formula, space group, functional, estimated band gap [eV]
NpSr2Fe2O6, "C2/m, #12", ML-DFT-HSE06, 2.47
Pa4Pu6O13, "P21212, #18", ML-DFT-HSE06, 0.00